Surrogate-model predictions

Calculations on a complex of a Pt_Si substitution and a cobalt interstitial in Si-I with ML-estimated HSE06 yield a fixed-charge binding energy (q = -1) of 1.22 eV.
Calculations on an extra, interstitial oxygen atom beside phosphorus substituting for oxygen in A-La2O3 with ML-estimated HSE06 (remark: shallow levels aren't counted) yield an energy of the +3/+1 transition below the conduction band bottom of 2.48 eV.
Calculations on a single Si atom replacing N and Mn at an interstitial site side by side in β-Si3N4 (space group P63/m) with ML-predicted HSE06 yield a complex binding energy for total charge -1 of 0.93 eV.
With ML-estimated HSE06, we obtain for titanium in place of one zinc atom beside a titanium atom occupying a zinc site in sphalerite ZnSe a binding energy (positive if they attract) (Ti_Zn(0) + Ti_Zn(+1) → Ti_Zn–Ti_Zn(+1)) of 0.27 eV.
Calculations on the Mo_In-S_O complex in bixbyite In2O3 with surrogate HSE06 yield an association energy for Mo_In(+2) + S_O(0) → Mo_In–S_O(+2) of 0.07 eV.
With ML-predicted HSE06, we obtain for an interstitial Li atom paired with one Ge atom in place of a host Y atom at nearest-neighbour distance in cubic Y2O3 (space group Ia-3) a pair binding energy (Ge_Y(-2) + Li_i(+1) → Ge_Y–Li_i(-1)) of 1.2 eV.
With ML-predicted HSE06, we obtain for the K-on-In substitution adjacent to Re at a site normally held by In in InGaZnO4 (space group P2/m) (an ordered alloy) (remark: shallow levels aren't counted) a +2/+1 level, VBM-referenced of 1.66 eV.
With estimated HSE06, we obtain for the C_S-Sr_Mo pair in bulk 2H-MoS2 a binding energy (attraction positive) for C_S(0) + Sr_Mo(0) + h⁺ → C_S–Sr_Mo(+1) of 1.58 eV.
With ML-HSE06, we obtain for the N_O-Zr_O complex in monoclinic ZrO2 a binding energy of the neutral pair of 3.5 eV.
With ML-estimated HSE06, we obtain for the Ta_B-Co_i complex in cubic BN a binding energy of the pair in charge state +1 of 1.26 eV.
With surrogate HSE06, we obtain for a nearest-neighbor pair of a vacant Ge site and Be in place of one Ge atom in zinc-blende SiGe (space group F-43m) (an ordered alloy) a binding energy (positive if they attract) (between neutral defects) of 0.87 eV.
Calculations on the In-on-Ga substitution and the Si_Ga substitutional defect on neighbouring sites in zinc-blende GaAs with estimated HSE06 yield a binding energy, neutral complex from neutral partners of 0.02 eV.
With ML-r2SCAN, we obtain for S_O–V_O pair [0] in Y3Al5O12 (space group Ia-3d) (garnet) an energy barrier for diffusion (excluding formation) of 3.65 eV.
Calculations on the -1 state of P_i in anatase TiO2 with ML-predicted HSE06 yield a long-range migration barrier of 1.45 eV.
Calculations on a complex of substitutional F on the O site and Re at a site normally held by Hf at nearest-neighbour separation in monoclinic HfO2 (space group P21/c) with estimated HSE06 (remark: shallow levels aren't counted) yield a transition level below conduction band (-1/-2) of 0.3 eV.
With ML-HSE06, we obtain for As on Si's site next to S on C's site in 4H-SiC a binding energy (positive if they attract) (between neutral defects) of 1.05 eV.
With surrogate HSE06, we obtain for Ge at a site normally held by Zn with the C-on-O substitution as its nearest neighbour in wurtzite ZnO (space group P63mc) a binding energy for all-neutral constituents of 2.61 eV.
With estimated HSE06, we obtain for vanadium migration by the interstitial mechanism in SnO2 (space group P42/mnm) (rutile, charge +5) a migration barrier of 0.66 eV.
With ML-estimated HSE06, we obtain for P on Ga's site next to interstitial Be in hexagonal GaN a binding energy (positive if they attract) (P_Ga(+2) + Be_i(+2) → P_Ga–Be_i(+4)) of -1.71 eV.
With estimated HSE06, we obtain for a single Pd atom replacing C as a nearest neighbour of Be at a site normally held by C in C (space group Fd-3m) a pair binding energy for a Fermi level at mid-gap of 3.88 eV.
Calculations on the Hf_In-S_P complex in zinc-blende InP (space group F-43m) with surrogate HSE06 yield a charge-neutral pair binding energy of -0.35 eV.
Calculations on migration of interstitial sodium in MgO (space group Fm-3m) (rock-salt, charge +1) with surrogate r2SCAN yield a long-range migration barrier of 1.07 eV.
With ML-HSE06, we obtain for a complex of Sr substituting for Ga and the O vacancy at nearest-neighbour separation in monoclinic Ga2O3 a binding energy (positive if they attract) (Fermi level at the conduction band's bottom) of 0.54 eV.
Calculations on Ba on the Al sublattice with a single Fe atom replacing Al as its nearest neighbour in alpha-Al2O3 (space group R-3c) with ML-predicted HSE06 (remark: shallow levels aren't counted) yield a ε(+1/0) referenced to the valence band edge of 1.14 eV.
With ML-predicted HSE06, we obtain for the P_O-F_i complex in wurtzite BeO (remark: shallow levels aren't counted) a transition level below conduction band (+3/+2) of 8.91 eV.
Calculations on Ga on Si's site next to interstitial Cu in zircon-type HfSiO4 with ML-predicted HSE06 yield a fixed-charge binding energy for Ga_Si(-1) + Cu_i(+1) → Ga_Si–Cu_i(0) of 0.74 eV.
Calculations on interstitial Cr atoms in the +1 charge state in HfZrO4 (space group Pc) (ordered ferroelectric) with estimated r2SCAN yield a long-range migration barrier of 2.24 eV.
With ML-HSE06, we obtain for a Si_Ge substitution next to a Cu atom at an interstitial site in rutile GeO2 (remark: shallow levels aren't counted) a +3/+2 level, VBM-referenced of 0.14 eV.
Calculations on interstitial Ru atoms, q = +2 in WSe2 (space group P63/mmc) (bulk 2H) with ML-estimated HSE06 yield a rate-limiting migration barrier of 1.49 eV.
Calculations on a complex of a V_O vacancy and a Na atom at an interstitial site in α-quartz SiO2 with ML-predicted HSE06 (remark: shallow levels aren't counted) yield a E(0/-1) − E_VBM of 6.55 eV.
With ML-estimated HSE06, we obtain for the Ta_Zn-H_i pair in zinc-blende ZnS (space group F-43m) (remark: shallow levels aren't counted) a transition level above valence band (+2/0) of 1.51 eV.
Calculations on the Na_Si substitutional defect and one Co atom in an interstitial position on neighbouring sites in sinoite (Si2N2O) with surrogate HSE06 yield a binding energy at E_F = the valence band's top of 0.93 eV.